Rough figures, taken from calculations and perturbed at random.

The substitutional impurity energy in the bulk of the germanium, referenced to the principal interfacial site obtained with approximate r2SCAN meta-GGA for substitutional In on the Ge site at the GaAs/Ge(001) interface (1.55×10¹⁴ per cm²) is about 0.72 eV.
At the approximate r2SCAN meta-GGA level, the energy at the Si site in bulk Si0.75Ge0.25 relative to the main interface site for nitrogen substituted for germanium or silicon at the interface of Si0.75Ge0.25 grown on Si(110) (1.19×10¹⁴ per cm²) (remark: another sort of site lies lower; the alloy is an ordered stand-in) is 0.13 eV.
Using approximate r2SCAN meta-GGA, we find that the ΔE (main interface site → interfacial interstitial site) for Cl as an interstitial at the interface of Ge on Si(001) (1.69×10¹⁴ per cm²) (remark: another sort of site lies lower) is about 0.00 eV.
We report the approximate r2SCAN meta-GGA E_rel (Ga site, Al0.25Ga0.75N atomic layer 2, main interface site = 0) for tin sitting on aluminum or gallium sites where the Al0.25Ga0.75N layer meets the underlying GaN(0001) (2.85×10¹⁴ per cm²) as about 0.1 eV.
Density functional theory with approximate r2SCAN meta-GGA puts the substitutional impurity energy in the bulk of the silicon, referenced to the principal interfacial site for B in place of Ge or Si at the interface of Ge on Si(001) (1.69×10¹⁴ per cm²) at about 0.37 eV.
The value we adopt for the approximate HSE06 hybrid DFT relative energy E_rel at the arsenic site in the 1st atomic plane of In0.5Ga0.5As (main interface site taken as zero) of Sb in place of As at the interface of In0.5Al0.5As on In0.5Ga0.5As(001) (1.44×10¹⁴ per cm²) is about 0.02 eV.
This section concerns Be substituting for Ge or Si at the Si/Si0.75Ge0.25(001) interface (1.66×10¹⁴ per cm²) (remark: the alloy is an ordered stand-in), whose energy at the Si site in bulk Si0.75Ge0.25 relative to the main interface site in approximate HSE06 hybrid DFT is 0.06 eV.
What does approximate HSE06 hybrid DFT give for the energy difference, bulk interstitial in Si0.25Ge0.75 minus principal interface site of interstitial O at the Ge/Si0.25Ge0.75(001) interface (1.59×10¹⁴ per cm²) (remark: the alloy is an ordered stand-in)? 0.0 eV.
For the Si0.75Ge0.25/Si(001) interface containing Br interstitials (1.69×10¹⁴ per cm²) (remark: the alloy is an ordered stand-in), we find the approximate HSE06 hybrid DFT energy difference, bulk interstitial in Si0.75Ge0.25 minus principal interface site to be 0.0 eV.
Note on substitutional Be on the Al, Ga or In site at the In0.5Al0.5P/In0.5Ga0.5P(001) heterointerface (1.55×10¹⁴ per cm²): E(Ga site, 4th atomic layer of In0.5Ga0.5P) − E(main interface site) with approximate r2SCAN meta-GGA is about 0.00 eV.
System: the GaAs/Ge(110) interface containing O interstitials (1.46×10¹⁴ per cm²); functional: approximate r2SCAN meta-GGA; energy of an interstitial in bulk Ge relative to the main interface site: 0.23 eV.
The energy with respect to the main interfacial site when replacing Si in the first atomic layer of silicon obtained with approximate HSE06 hybrid DFT for substitutional Zn on the Si site at the GaP/Si(001) interface (1.69×10¹⁴ per cm²) is -0.05 eV.
The approximate r2SCAN meta-GGA number for the energy for As-site substitution in the seventh GaAs atomic plane with respect to the main interfacial site of C incorporated on the As sublattice at the AlAs-on-GaAs(001) interface (1.56×10¹⁴ per cm²) is about 0.47 eV.
Approximate r2SCAN meta-GGA predicts the energy with respect to the main interfacial site when replacing Si in the first atomic layer of silicon for indium substituted for germanium or silicon at the interface of Si0.5Ge0.5 grown on Si(001) (1.69×10¹⁴ per cm²) (remark: the alloy is an ordered stand-in) to be about 0.1 eV.
The table lists the approximate r2SCAN meta-GGA E_rel (Si site, Si0.75Ge0.25 atomic layer 2, main interface site = 0) for Be substituting for Ge or Si at the Si/Si0.75Ge0.25(001) interface (1.66×10¹⁴ per cm²) (remark: the alloy is an ordered stand-in) as 0.03 eV.
